# Learned estimates of DFT results (not calculations)

[ML-r2SCAN+rVV10] a-SrO-WO3 (molar ratio 72:28) (remark: a learned potential made the glass): formation energy = -2.93 eV/atom
[ML-r2SCAN+rVV10] a-Si0.25C0.11N0.41H0.23 (density 2.212 g/cm³) (remark: a learned potential made the glass): formation energy = -0.65 eV/atom
[ML-r2SCAN+rVV10] a-Ta2O5-P2O5-HfO2 (molar ratio 65.7:19.4:14.8) (remark: a learned potential made the glass): formation energy = -2.94 eV/atom
[ML-r2SCAN+rVV10] amorphous Si76B16Zr8 oxynitride with 9% N (remark: a learned potential made the glass): formation energy = -2.75 eV/atom
[ML-r2SCAN+rVV10] amorphous Se80Zn20 oxide (remark: a learned potential made the glass): formation energy = -1.17 eV/atom
[ML-r2SCAN+rVV10] a-Al51Te27S22 (remark: a learned potential made the glass): formation energy = -0.56 eV/atom
[ML-r2SCAN+rVV10] amorphous Si73N27 oxynitride with 77% N (remark: a learned potential made the glass): formation energy = -1.18 eV/atom
[ML-r2SCAN+rVV10] a-Si56Te30Ge14 (remark: a learned potential made the glass): formation energy = 0.13 eV/atom
[ML-r2SCAN+rVV10] a-GeO2-TeO2-SiO2-HfO2 (14 mol% TeO2, 10 mol% SiO2 and 5 mol% HfO2, balance GeO2) (remark: a learned potential made the glass): formation energy = -1.86 eV/atom
[ML-r2SCAN+rVV10] a-CaO-HfO2 (molar ratio 53:47) (remark: a learned potential made the glass): formation energy = -3.49 eV/atom
[ML-r2SCAN+rVV10] amorphous Ti32Si24Al23Mo21 oxide (remark: a learned potential made the glass): formation energy = -2.93 eV/atom
[ML-r2SCAN+rVV10] amorphous Si65Al21Ba14 oxynitride with 42% N (remark: a learned potential made the glass): formation energy = -2.24 eV/atom
[ML-r2SCAN+rVV10] a-Si0.6N0.16H0.24 (density 1.683 g/cm³) (remark: a learned potential made the glass): formation energy = -0.04 eV/atom
[ML-r2SCAN+rVV10] a-C24N20Si56 (density 2.800 g/cm³) (remark: a learned potential made the glass): formation energy = -0.21 eV/atom
[ML-r2SCAN+rVV10] a-Te54Se24Ge12In10 (remark: a learned potential made the glass): formation energy = -0.10 eV/atom
[ML-r2SCAN+rVV10] amorphous ZrO2/B2O3/Ta2O5-doped HfO2 (7.4 mol% ZrO2, 4.3 mol% B2O3 and 2.1 mol% Ta2O5) (remark: a learned potential made the glass): formation energy = -3.62 eV/atom
[ML-r²SCAN] Fe72Hf15B13 metallic glass (remark: a learned potential made the glass): formation energy = 0.01 eV/atom
[ML-r2SCAN+rVV10] amorphous Ge94Sc6 oxide (remark: a learned potential made the glass): formation energy = -1.80 eV/atom
[ML-r2SCAN+rVV10] a-SnO2-In2O3-SiO2 (molar ratio 82.7:11.7:5.6) (remark: a learned potential made the glass): formation energy = -1.81 eV/atom
[ML-r2SCAN+rVV10] a-HfO2-GeO2-B2O3 (molar ratio 74:21.9:4.2) (remark: a learned potential made the glass): formation energy = -3.21 eV/atom
[ML-r2SCAN+rVV10] a-SnO2-SiO2-ZnO-In2O3 (molar ratio 50.8:28:17.6:3.6) (remark: a learned potential made the glass): formation energy = -2.04 eV/atom
[ML-r2SCAN+rVV10] amorphous Si76Ni24 oxynitride with 57% N (remark: a learned potential made the glass): formation energy = -1.63 eV/atom
[ML-r2SCAN+rVV10] amorphous Mo67Hf23B10 oxynitride with 45% N (remark: a learned potential made the glass): formation energy = -1.88 eV/atom
[ML-r2SCAN+rVV10] a-Te47Cr26Ge18Se9 (remark: a learned potential made the glass): formation energy = -0.13 eV/atom
[ML-r2SCAN+rVV10] amorphous Ta2O5-doped P2O5 (5 mol% Ta2O5) (remark: a learned potential made the glass): formation energy = -2.23 eV/atom
[ML-r2SCAN+rVV10] a-Te51S46Ge3 (remark: a learned potential made the glass): formation energy = 0.11 eV/atom
[ML-r²SCAN] Co56Ta27B17 metallic glass (remark: a learned potential made the glass): formation energy = -0.07 eV/atom
[ML-r2SCAN+rVV10] amorphous Sn8Te72S20 (remark: a learned potential made the glass): formation energy = 0.04 eV/atom
[ML-r2SCAN+rVV10] a-SiO2-ZrO2-P2O5 (molar ratio 71.4:26.5:2) (remark: a learned potential made the glass): formation energy = -3.09 eV/atom
[ML-r2SCAN+rVV10] a-SiO2-Al2O3-HfO2-BaO (molar ratio 61.8:12.4:14.6:11.2) (remark: a learned potential made the glass): formation energy = -3.17 eV/atom
[ML-r2SCAN+rVV10] a-Al0.55Hf0.34Si0.11O0.92N0.54 (remark: a learned potential made the glass): formation energy = -2.60 eV/atom
[ML-r2SCAN+rVV10] a-Te73Si20As7 (remark: a learned potential made the glass): formation energy = 0.06 eV/atom